Estimates, from a fitted model

Columns: ML-estimated volume per atom [Å³ per atom]; ML-estimated thermal conductivity λ [W/(m K)]
PCu$_{5}$AuGe$_{5}$BrO: 17.3 4.9
La2MgCr2SnO9: 12.1 2.3
Y$_{2}$Se$_{2}$O: 21 2.5
K$_{3}$Nd$_{2}$P$_{3}$O$_{12}$: 13.9 1.8
Cmcm GdIn4Ir: 22 24
K4Ni2O5Tl2: 20 1.2
SmCo₂Si₁.₆Ge₀.₄: 15.3 28
YMgPd: 22 15